Surrogate-model predictions

Compound, Case, Method, Complex binding energy for total charge +3 [eV]
monoclinic HfO2, P_Hf-V_O complex, estimated HSE06, 0.63